# Estimates from a network trained on simulations for possibly hypothetical materials

ML-HSE06 run on Ni3VNaO6 in P4/nnc finished: high-frequency relative permittivity = 5.03
ML-HSE06, on the structure from r2SCAN+U run on V4Ni4SrMgO16 in I-4c2 finished: electronic contribution to the relative permittivity at the HSE06 level = 4.12
ML-r2SCAN+U and HSE06 run on MoMnFeO6 in P-31c finished: high-frequency relative permittivity = 7.40
ML-HSE06, on the structure from r2SCAN run on scandium niobate (ScNbO4) in P2/c finished: electronic contribution to the relative permittivity at the HSE06 level = 4.59
ML-LDA run on NaGdW2O8 in I-4 finished: high-frequency relative permittivity = 3.93
ML-HSE06 run on Pt2NiMgO6 in Cmmm finished: high-frequency relative permittivity = 6.26
ML-HSE06 run on MgZrGeO4 in I-43m finished: high-frequency relative permittivity = 4.14
ML-HSE06 run on Gd3RbSe3F2 in P-1 finished: high-frequency relative permittivity = 5.74